Estimated by a model fitted to DFT

formula & symmetry & case & method & remark & result \\
\hline
ZrO2 & P21/c & Re migration by the interstitial mechanism, monoclinic, charge +3 & surrogate HSE06 hybrid DFT & - & migration barrier 3.01 eV \\
beta-silicon nitride & P6$_3$/m & (Sn$_{\mathrm{Si}}$–Hf$_{\mathrm{Si}}$) defect complex & ML-HSE06 hybrid DFT & shallow levels aren't counted & transition level above valence band (0/-2) 3.99 eV \\
low quartz (silicon dioxide) & - & (Te$_{\mathrm{O}}$–C$_{\mathrm{Si}}$) defect complex & ML-predicted HSE06 hybrid DFT & shallow levels aren't counted & transition level above valence band (+2/+1) 1.48 eV \\
zinc-blende gallium(III) arsenide & - & migration of the Si interstitial, -2 charge state & estimated HSE06 hybrid DFT & - & migration barrier 0.9 eV \\